Machine-learning estimates, not calculations

wurtzite GaN in P63mc, Cu on Ga's site next to P on N's site; ML-HSE; binding energy of the complex for p-type limit, E_F = E_v (energy released on pairing): 2.59 eV
ZnO, Nb substituting for Zn neighboring Nb substituting for Zn; ML-HSE; binding energy of the complex for Nb_Zn•• + Nb_Zn••• ⇌ (Nb_Zn-Nb_Zn)••••• (energy released on pairing): -2.1 eV
argutite (GeO2), In substituting for Ge neighboring Mg substituting for Ge; ML-estimated HSE; binding energy of the complex for In_Ge′ + Mg_Ge× ⇌ (In_Ge-Mg_Ge)′ (energy released on pairing): 0.47 eV
rutile TiO2 in P42/mnm, Si on Ti's site next to a vacancy of O; surrogate HSE; binding energy of the complex for Si_Ti× + V_O•• ⇌ (Si_Ti-V_O)•• (energy released on pairing): 0.26 eV
InGaZnO4 in P2/m, K substituting for Zn neighboring Ti substituting for Ga, ordered alloy; ML-HSE; binding energy of the complex for K_Zn× + Ti_Ga• ⇌ (K_Zn-Ti_Ga)• (energy released on pairing): 0.22 eV
AlAs, Nb substituting for Al neighboring an As vacancy; ML-estimated HSE; binding energy of the complex for Nb_Al× + V_As× ⇌ (Nb_Al-V_As)× (energy released on pairing): 1.51 eV
o-HfO2 in Pca2_1, antisite O on the Hf sublattice neighboring a H interstitial defect; ML-estimated HSE; binding energy of the complex for n-type limit, E_F = E_c (energy released on pairing): 0.74 eV
beta-Si3N4, O substituting for N neighboring a Be interstitial defect; surrogate HSE; binding energy of the complex for O_N′ + Be_i× ⇌ (O_N-Be_i)′ (energy released on pairing): 1.81 eV
low quartz (SiO2), Se substituting for O neighboring a Cu interstitial defect; estimated HSE; binding energy of the complex for Se_O• + Cu_i• ⇌ (Se_O-Cu_i)•• (energy released on pairing): 0.13 eV
4H-SiC, Sb substituting for C neighboring a Si vacancy; ML-HSE; binding energy of the complex for n-type limit, E_F = E_c (energy released on pairing): 4.65 eV
monoclinic Ga2O3, F substituting for O neighboring a C interstitial defect; estimated HSE; binding energy of the complex for F_O• + C_i• ⇌ (F_O-C_i)•• (energy released on pairing): -0.4 eV
zinc-blende InP in F-43m, Be on In's site next to F on P's site; ML-HSE; binding energy of the complex for Be_In′ + F_P•• ⇌ (Be_In-F_P)• (energy released on pairing): 1.13 eV
Ge, substitutional O dopant neighboring a substitutional P dopant; ML-estimated HSE; binding energy of the complex for E_F = E_v + E_g/2 (energy released on pairing): 1.03 eV
theta-Al2O3 in C2/m, Sr on Al's site next to interstitial Cu; ML-estimated HSE; binding energy of the complex for neutral defects (energy released on pairing): 6 eV
molybdenite (MoS2) in P6_3/mmc, Ga substituting for Mo neighboring a Mo vacancy; ML-estimated HSE; binding energy of the complex for neutral defects (energy released on pairing): 1.29 eV
cubic Y2O3 in Ia-3, C on O's site next to interstitial vanadium (V, which isn't a vacancy); ML-estimated HSE; binding energy of the complex for C_O•••••• + vanadium_i•• ⇌ (C_O-vanadium_i)•••••••• (energy released on pairing): -2.29 eV